Neural-network predictions for real and hypothetical materials

With ML-DFT-HSE06, we obtain for a zinc interstitial in Zn$_3$TeO$_6$ (zinc orthotellurate) [R$\bar{3}$, No. 148] (remark: further charges may be stable) a (+1/0) donor level above the valence band of 3.31 eV.
Calculations on amorphous Al56Zn33B11 oxide with ML-r2SCAN+rVV10 (remark: a learned potential made the glass) yield an energy of formation from the elements of -2.66 eV/atom.